Estimates for ideal, clean interfaces

When a film of P6/mmm LaGa2(0001) on R-3m Sb2Te3(0001) is calculated with surrogate r2SCAN+rVV10 (remark: this method failed a lab check: work of separation), the separation work is 2.01 J/m².
We ran surrogate r2SCAN+rVV10 on a film of P-3m1 Ge2Sb2Te5(0001) on P-3m1 Li2CeP2(0001) and found that its separation work is 0.43 J/m².
We ran surrogate r2SCAN+rVV10 on Fm-3m TiN(100) on P6222 TaGe2(0001) and found that its separation work is 1.88 J/m².
When Fm-3m Cs2TeBr6(111) on P-3m1 AgScSe2(10-10) is calculated with surrogate r2SCAN+rVV10, the separation work is 0.29 J/m².
When a film of Fm-3m NiSi2(111) on P4/mmm PdHg(111) is calculated with surrogate r2SCAN+rVV10, the separation work is 2.58 J/m².
When a film of Im-3m Fe(110) on P21/c La2SiO5(100) is calculated with surrogate r2SCAN+rVV10 (remark: this method failed a lab check: work of separation), the separation work is 1.01 J/m².
When a film of Pm-3m Cu3Au(100) on Pcca BiGaO3(001) is calculated with surrogate r2SCAN+rVV10 (remark: this method failed a lab check: work of separation), the separation work is 1.17 J/m².
We ran surrogate r2SCAN+rVV10 on Pt(001) on MoN(10−11) (δ-MoN structure) (remark: this method has passed no lab check, and failed one on pairs that react) and found that its ideal work of separation (W_sep) is 3.66 J/m².
We ran surrogate r2SCAN+rVV10 on a film of Pm-3m SrMg(100) on Fm-3m NaBr(100) (remark: this method failed a lab check: work of separation) and found that its separation work is 0.43 J/m².
When a film of P4/mmm Ba2Nb5O9(001) on Fm-3m ThGe(100) is calculated with surrogate r2SCAN+rVV10, the separation work is 2.05 J/m².
When I4/mmm La2O2Te(103) on P42/mnm TiO2(100) is calculated with surrogate r2SCAN+rVV10, the separation work is 1.1 J/m².
We ran surrogate r2SCAN+rVV10 on a film of P42/mnm SnO2(101) on Pnma Mg2SiO4(100) and found that its separation work is 1.89 J/m².
We ran surrogate r2SCAN+rVV10 on a film of I-42d ZnCN2(110) on R-3 CaSnO3(01-12) and found that its separation work is 0.79 J/m².
We ran surrogate r2SCAN+rVV10 on a film of Pm-3n V3Ge(111) on R-3c InF3(01-12) (remark: this method failed a lab check: work of separation) and found that its separation work is 2.08 J/m².
When a film of Fm-3m ZrO2(111) on Pnma CaSc2O4(001) is calculated with surrogate r2SCAN+rVV10, the separation work is 1.86 J/m².
We ran surrogate r2SCAN+rVV10 on a film of Fm-3m RbBr(110) on P3121 GaAsO4(01-12) and found that its separation work is 0.68 J/m².
When a film of Pm-3m Ti3AlC(100) on P63/mmc V2GaC(0001) is calculated with surrogate r2SCAN+rVV10, the separation work is 4.61 J/m².
We ran surrogate r2SCAN+rVV10 on a film of P4/mmm SrNb4O6(001) on P-3m1 Ta2C(01-11) and found that its separation work is 1.99 J/m².
We ran surrogate r2SCAN+rVV10 on a film of P63/mmc Be(0001) on Pnma CaSnO3(001) (remark: this method failed a lab check: work of separation) and found that its separation work is 2.91 J/m².
We ran surrogate r2SCAN+rVV10 on Pnnm RuSb2(110) on F-43m BP(110) and found that its separation work is 1.88 J/m².
We ran surrogate r2SCAN+rVV10 on a film of Pm-3m YPt3(110) on I4/mmm Cs2HgO2(110) (remark: this method failed a lab check: work of separation) and found that its separation work is 1.41 J/m².
When Fm-3m CdF2(110) on R-3c LaAlO3(10-14) is calculated with surrogate r2SCAN+rVV10, the separation work is 1.77 J/m².
We ran surrogate r2SCAN+rVV10 on a film of R-3 Mo3Te4(11-20) on P4/mmm MnPt(001) and found that its separation work is 1.75 J/m².
When a film of Fm-3m ZrC(100) on I4/mmm MoSi2(101) is calculated with surrogate r2SCAN+rVV10, the separation work is 2.57 J/m².